{"formula": "non-crystalline Si0.74B0.12Al0.1Ca0.04O1.85", "xc": "ML-r2SCAN+rVV10", "remark": "a learned potential made the glass", "density (d) [g/cc]": 2.2}
{"formula": "Zn (0001) on a baddeleyite-structured HfO2 (111) substrate", "xc": "ML-r2SCAN+rVV10 with HSE06 band edges", "Schottky barrier height for electrons [eV]": 1.5}